Estimates, from a fitted model

Columns: ML-estimated bandgap [electronvolts]; ML-estimated Debye characteristic temperature [K]
ZnCu3(TeCl2)2 | 2.0 198
SrLiPS₄ | 3.8 287
K₂CaTa₂Se₇ | 1.3 162
BaSn0.97Fe0.03O3 | 2.9 506
Cs2Au0.99Sb0.01I5O15 | 2.6 181
As₀.₉₅P₀.₀₅I₃ | 2.4 108
Ga2SeS2 [F-43m] | 2.7 275
Ba7Tl4Ge2S13 | 2.6 186